Estimated by a model fitted to DFT

Formula & System & Method & Remark & Transition level ε(0/−) measured from the VBM [eV] \\
\hline
monoclinic hafnium oxide & (Mg$_{\mathrm{Hf}}$ + Be$_{\mathrm{Hf}}$) complex & ML-predicted HSE06 hybrid DFT & shallow levels aren't counted & 1.44 \\